Rough figures, taken from calculations and perturbed at random

A B–vacancy defect pair (BGe–VGe) in zinc-blende SiGe (atomically ordered alloy) was studied in approximate DFT-HSE06 (remark: B_Ge–v_Ge(0) can rearrange into a lower defect; B_Ge–v_Ge(-1) can rearrange into a lower defect), where its (0/-) CTL above the VBM equals 1.17 eV.
Within approximate DFT-HSE06, an Al–N defect pair (AlSi–NO) in α-quartz silicon(IV) oxide [#154] is found to have a (0/-) CTL above the VBM of 3.18 eV.
Within approximate DFT-HSE06, a Ga–H defect pair (Ga_Al–H_i) in aluminium nitride is found to have an association energy ((Ga_Al–H_i) (q = -1) formed from Ga_Al (q = 0) + H_i (q = -1), positive means attraction) of 0.09 eV.
Within approximate DFT-HSE06, a N–vacancy defect pair (NSe–VW) in 2H-tungsten(IV) selenide (remark: N_Se–v_W(0) is lower with its parts further apart) is found to have an association energy (Fermi energy at the valence band edge, positive means attraction) of -0.39 eV.
Within approximate DFT-HSE06, an In dopant on a Hf site (InHf) in hafnium(IV) oxide [#29] (remark: the host may rearrange around In_Hf(+1)) is found to have a (+/0) CTL above the VBM of 0.02 eV.
Within approximate DFT-HSE06, a P–O defect pair (P_Si–O_i) in 4H-carborundum is found to have an association energy ((P_Si–O_i) (q = -1) formed from P_Si (q = +1) + O_i (q = -2), positive means attraction) of 0.78 eV.
A C–Mg defect pair (CO–MgZr) in monoclinic zirconium(IV) oxide [#14] was studied in approximate DFT-HSE06, where its association energy ((C_O–Mg_Zr) (q = -4) formed from C_O (q = -2) + Mg_Zr (q = -2), positive means attraction) equals -1.42 eV.
Within approximate DFT-HSE06, interstitial C next to interstitial C in diamond cubic Si [Fd-3m] is found to have an association energy (neutral pair from neutral constituents, positive means attraction) of 2.87 eV.
An In–Li defect pair (In_Ga–Li_i) in gallium mononitride was studied in approximate DFT-HSE06, where its association energy (Fermi energy at the conduction band edge, positive means attraction) equals -0.19 eV.
Within approximate DFT-HSE06, Si on B's site next to a vacancy of B in h-BN [P63/mmc] (remark: v_B can rearrange into a lower defect) is found to have an association energy (Fermi energy at mid-gap, positive means attraction) of 2.51 eV.
Within approximate DFT-HSE06, a Se–Si defect pair (SeAs–SiGa) in gallium monoarsenide is found to have an association energy ((Se_As–Si_Ga) (q = 0) formed from Se_As (q = +1) + Si_Ga (q = +1) + 2 e⁻, positive means attraction) of -0.1 eV.
Within approximate DFT-HSE06, a vacancy–H defect pair (V_Ga–H_i) in β-gallium sesquioxide (remark: v_Ga–H_i can rearrange into a lower defect; the host may rearrange around v_Ga(-2); v_Ga can rearrange into a lower defect) is found to have an association energy ((V_Ga–H_i) (q = -1) formed from V_Ga (q = -2) + H_i (q = +1), positive means attraction) of 2.24 eV.
Within approximate DFT-HSE06, a C–vacancy defect pair (CO–VO) in bixbyite diindium trioxide is found to have an association energy (neutral pair from neutral constituents, positive means attraction) of 1.79 eV.
Ga on Al's site next to Y on Al's site in alpha-Al2O3 [R-3c] was studied in approximate DFT-HSE06 (remark: some electrons of Ga_Al(-2) may be the host's own), where its association energy ((Ga_Al–Y_Al) (q = -2) formed from Ga_Al (q = -2) + Y_Al (q = 0), positive means attraction) equals 0.42 eV.
F migration by the interstitial mechanism in Ge [Fd-3m] (diamond-cubic, charge -1) was studied in approximate DFT-HSE06, where its three-dimensional migration energy equals 0.93 eV.
Within approximate DFT-HSE06, a N–Sc defect pair (NO–ScHf) in hafnium zirconate [#7] (atomically ordered alloy) is found to have an association energy ((N_O–Sc_Hf) (q = +1) formed from N_O (q = +2) + Sc_Hf (q = -1), positive means attraction) of 0.79 eV.